Machine-learning estimates for materials that may not exist (not simulated directly):

[an ML model of the study of adsorption in HSE06+D4 (starting from r2SCAN's structures)] (001) scheelite hafnium germanate surface: E_ads of NH₃ (HSE06+D4) = -1.2 eV